Values estimated by a neural network for materials that may not exist.

| crystal | symmetry | method | result |
|---|---|---|---|
| Ag5TeS6 | C2/m | ML-DFT (r2SCAN) | interband ε2 (1.25 eV) 10.8 |
| La2PtSb2 | C2/m | ML-r²SCAN+rVV10 | states at the Fermi level 0.126 per eV per atom |
| La4AgTe2Se | P2/m | ML-r²SCAN+rVV10 | lowest plasma frequency 2.07 eV |
| In8Cu4Ni2Au3 | P-62m | ML-DFT (r2SCAN) | permittivity at 633 nm (ε1) -17.5 |
| Sr8La4GaPt2Au4 | Im-3 | ML-DFT (r2SCAN) | daylight through a 10 nm film 41.6 % |
| ordered SnCl1.75Br0.25 | Cmc21 | ML-r²SCAN+rVV10 | estimated least direct gap 3.11 eV |
| Cs5S5I | Pmn21 | ML-DFT (r2SCAN) | estimated gap slope with log volume -0.37 eV |
| CeAuSn | P-6 | ML-DFT (r2SCAN) | size of the spin polarisation at Fermi level 2.4 % |